Surrogate-model predictions

We ran estimated HSE06 on Ta substituting for B immediately neighbouring the F interstitial in bulk hexagonal BN and found that its binding energy (attraction positive) for Ta_B(+1) + F_i(-1) → Ta_B–F_i(0) is 2.41 eV.

When interstitial Co next to interstitial O in A-La2O3 is calculated with ML-estimated HSE06, the neutral-state association energy is 2.98 eV.

When a complex of the Fe_i defect and the F interstitial at nearest-neighbour separation in α-quartz SiO2 is calculated with ML-predicted HSE06, the binding energy associated with F_i(0) + Fe_i(+1) → F_i–Fe_i(+1) is 2.33 eV.

We ran surrogate HSE06 on a complex of In substituting for Si and Pd at a site normally held by Si at nearest-neighbour separation in diamond cubic Si [Fd-3m] and found that its binding energy (positive if they attract) (In_Si(-1) + Pd_Si(0) → In_Si–Pd_Si(-1)) is 0.59 eV.

We ran ML-predicted HSE06 on a complex of La in place of one Al atom and a Cu_i interstitial in α-Al2O3 and found that its defect-pair binding energy for La_Al(0) + Cu_i(+3) → La_Al–Cu_i(+3) is 0.5 eV.

When a complex of substitutional Mg on the Si site and one B atom in place of a host Zr atom at nearest-neighbour separation in zircon, ZrSiO4 is calculated with surrogate HSE06, the binding energy of the complex formed via B_Zr(-1) + Mg_Si(-1) → B_Zr–Mg_Si(-2) is 1.08 eV.

When C on Si's site next to interstitial N in zinc-blende SiGe [F-43m] (an ordered alloy) is calculated with ML-HSE06, the defect-pair binding energy for C_Si(0) + N_i(0) → C_Si–N_i(0) is 0.83 eV.

We ran ML-estimated HSE06 on F on Ge's site next to Si on Ge's site in germanium and found that its reaction energy gain for F_Ge(+1) + Si_Ge(0) → F_Ge–Si_Ge(+1) is 0.4 eV.

When Al on the Ga site paired with Ba substituting for Ga in crystalline InGaZnO4, with Ga and Zn ordered in rows is calculated with ML-predicted HSE06, the stabilization energy of the pair in Al_Ga(0) + Ba_Ga(-1) → Al_Ga–Ba_Ga(-1) is 0.12 eV.

When the Cd-on-Si substitution as a nearest neighbour of Ta substituting for Si in sinoite (Si2N2O) is calculated with surrogate HSE06, the complex binding energy for total charge -3 is -0.7 eV.

When Hf on the C sublattice and Be substituting for C side by side in diamond (C) is calculated with estimated HSE06, the stabilization energy of the pair in Be_C(0) + Hf_C(0) → Be_C–Hf_C(0) is 4.79 eV.

We ran ML-estimated HSE06 on the Na-on-Mg substitution with the Te-on-O substitution as its nearest neighbour in rock-salt MgO and found that its binding energy (positive if they attract) (Na_Mg(-1) + Te_O(0) → Na_Mg–Te_O(-1)) is 0.19 eV.

When interstitial beryllium beside an Y_Hf substitution in HfZrO4 [Pc] (an ordered alloy) is calculated with ML-predicted HSE06, the charge-conserving binding energy for Y_Hf(-1) + Be_i(-2) → Y_Hf–Be_i(-3) is 0.02 eV.

When a single Ti vacancy and Te substituting for O side by side in anatase TiO2 [I41/amd] is calculated with ML-HSE06, the binding energy (positive if they attract) (Te_O(+2) + v_Ti(0) → Te_O–v_Ti(+2)) is 4.31 eV.

When the Co interstitial as a nearest neighbour of the S-on-O substitution in monoclinic ZrO2 is calculated with estimated HSE06, the binding energy (positive if they attract) (Fermi level at mid-gap) is 0.31 eV.

When the Mn_i defect with P on the Ge sublattice as its nearest neighbour in alpha-quartz GeO2 [P3121] is calculated with ML-HSE06, the fixed-charge binding energy for P_Ge(+1) + Mn_i(-1) → P_Ge–Mn_i(0) is 1.54 eV.

When Br on O's site next to C on In's site in bixbyite In2O3 is calculated with ML-HSE06, the stabilization energy of the pair in Br_O(+3) + C_In(+1) → Br_O–C_In(+4) is 0.86 eV.

When the nearest-neighbour pair of the Li-on-Mo substitution and C on the S sublattice in bulk 2H-MoS2 is calculated with surrogate HSE06, the charge-neutral pair binding energy is 1.79 eV.

We ran estimated HSE06 on Cl on Se's site next to Sr on Zn's site in zinc-blende ZnSe and found that its complex binding energy, Cl_Se(+1) + Sr_Zn(0) → Cl_Se–Sr_Zn(+1) is 0.33 eV.

We ran estimated HSE06 on the C_Te-Te_i complex in zinc-blende CdTe [F-43m] and found that its fixed-charge binding energy (q = +2) is 1.22 eV.

When the nearest-neighbour pair of a single Ti atom replacing Ga and one Ga atom in an interstitial position in β-Ga2O3 is calculated with estimated HSE06, the binding energy at E_F = the conduction band's bottom is 0.29 eV.

When a single Ga interstitial paired with Li occupying one Ga site at nearest-neighbour distance in alpha-GaN is calculated with ML-estimated HSE06, the neutral complex dissociation energy is 7.82 eV.

When the Zn_Sn substitutional defect immediately neighbouring a single Zr atom replacing Sn in rutile SnO2 [P42/mnm] is calculated with ML-HSE06, the binding energy when E_F lies at the conduction band's bottom is 0.33 eV.

When a complex of Ni at a site normally held by B and one N atom in place of a host As atom at nearest-neighbour separation in c-BAs is calculated with ML-predicted HSE06, the charge-conserving binding energy for N_As(0) + Ni_B(0) → N_As–Ni_B(0) is 1 eV.